Estimates, from a fitted model

Columns: ML-estimated lattice constant a [ångströms]; ML-estimated highest zone-center phonon frequency [cm⁻¹]; ML-estimated Debye temperature [kelvin]
GdRu5 (space group P6/mmm), 4.96 291 320
Rh0.2W0.8Li1.8 (space group P-3m1, #164), 5.30 457 250
Mg0.04Mn3Zn0.96N0.96 (space group Pm-3m, #221), 4.00 593 430
Ce2NbTl8 (space group P4/mmm, #123), 4.89 148 150
Cl2O2Pb2Pd (space group I4/mmm, #139), 5.75 589 180
Mg2Mo3NaO8 (space group Fd-3m, #227), 8.1 753 500
KFe(WO4)2 (space group P-3m1), 5.59 999 270
Ag3CuO2 (space group I4_1/amd, #141), 5.88 577 150
Li1.94In1.53Ag0.371Ni0.159 (space group F-43m, #216), 8.7 351 240
Gd0.01Sm0.99Te1.95 (space group P4/nmm, #129), 4.38 158 210
PrHg0.4Pd0.6 (space group Pm-3m, #221), 5.34 125 180
FeH9C3N6 (space group R-3, #148), 11.5 3314 340
F6MnMo (space group P4_12_12, #92), 5.40 621 280
Co0.5Fe0.5O (space group Fm-3m, #225), 3.83 478 460
Li1.36Ni0.7821H0.0079N (space group P6/mmm), 3.86 937 480
Lu2TeO2 (space group I4/mmm), 3.78 516 260
Ba5F19Fe3 (space group I4cm, #108), 8.0 571 290
MoSn12 (space group Im-3, #204), 8.0 167 190
FOPr (space group P4/nmm, #129), 3.95 457 380
Ga3PdPr (space group I4mm, #107), 4.31 237 280
TePb2S (space group Fm-3m), 5.92 64.0 170
Cu15Al0.2Si3.8 (space group I-43d, #220), 8.4 360 370
Lu0.4Ho0.6B4Rh4 (space group I4_1/acd, #142), 7.5 728 450
Sn3Te4 (space group I-43d, #220), 6.16 137 150
I12La6NaSi (space group R-3, #148), 14.3 246 130
CaFeO7Pd2Sb (space group I4_1/a, #88), 7.8 705 450
OsS3 (space group Pm-3n, #223), 6.7 499 330
YbRhBi (space group P-62m), 7.0 186 180
Co25S27Sr6 (space group Pm-3m, #221), 7.4 378 340
BGeNaO4 (space group I-4, #82), 5.03 1021 520
Mg2S14Sb3Tb3 (space group R-3m, #166), 7.9 390 270
Bi3GeSe2 (space group P-3m1, #164), 4.38 173 160